# Output of a DFT surrogate for possibly hypothetical materials (not first-principles results)

ML-r2SCAN+rVV10 run on SrGa2Se4 (Cccm) finished: vibrational free energy (600 K) = -183 meV/atom
ML-r2SCAN+U run on HfMn3O9 (Cc) finished: vibrational free energy (600 K) = -30 meV/atom
ML-r2SCAN+U run on Cr2VSe6 (R3, No. 146) finished: vibrational free energy (600 K) = -159 meV/atom
ML-r²SCAN run on La2GaSiNi2Ag2 (C2/m, No. 12) finished: vibrational free energy (600 K) = -192 meV/atom
ML-r2SCAN+U run on molybdenum trioxide (P-6m2, No. 187) finished: vibrational free energy (600 K) = -31 meV/atom
ML-r²SCAN run on OsAsSe (P21/c) finished: vibrational free energy (600 K) = -120 meV/atom
ML-r²SCAN run on Ni5Si4 (P41212, No. 92) finished: vibrational free energy (600 K) = -91 meV/atom
ML-r²SCAN run on Ag2Cr2PtS6 (C2/m, No. 12) finished: vibrational free energy (600 K) = -128 meV/atom
ML-r²SCAN run on Sc2TiO5 (Cmc21, No. 36) finished: vibrational free energy (600 K) = -26 meV/atom
ML-r²SCAN run on V3Ni20B6 (Fm-3m) finished: vibrational free energy (600 K) = -78 meV/atom
ML-r²SCAN run on TiCoVIn (F-43m, No. 216) finished: vibrational free energy (600 K) = -130 meV/atom
ML-r2SCAN+U run on NaLiSc2O4 (P4mm) finished: vibrational free energy (600 K) = -40 meV/atom